Values estimated by a neural network for real and hypothetical materials (not calculations)

amorphous Si2Sm2O7 on InGaAs2 by ML-r²SCAN with hybrid band edges (remark: a learned potential made the glass; this method failed a lab check; 4f levels left out) => Ec(Si₂Sm₂O₇) - Ec(InGaAs₂) 3.5 eV
Fe₈₃Hf₇B₁₀ glass (at.%) by ML-DFT-r2SCAN (remark: a learned potential made the glass; the modulus is about 15% above a fully relaxed glass's) => modulus of elasticity in tension 146 GPa
ZrNbAl2 (P4/mmm) by ML-DFT-r2SCAN => ΔEf -0.4 eV/atom
amorphous Ti₃₅Si₃₈B₂₇ (at.%) by ML-DFT-r2SCAN (remark: a learned potential made the glass) => formation energy per atom -0.4 eV/atom
Y₅Ag₃ (P6₃/mcm), neutral missing Ag atom, silver-rich environment by ML-DFT-r2SCAN => formation energy 1.2 eV
Cd₂RuO₄ (P4₁22), (110) face, from the bulk band edges by ML-DFT-r2SCAN => ionization potential (IP) 4.5 eV
Ba3CaSb2O9 (P63/mmc), Se on Ca's site by ML-DD-RSH-CAM (remark: further charges may be stable) => (0/+) CTL above the VBM 3.8 eV
film of hexagonal Mg (101̄1) on rhombohedral Al₂O₃ (011̄2) by ML-r²SCAN+rVV10 (remark: this method failed a lab check) => ideal work of separation (W_sep) 1.1 J m-2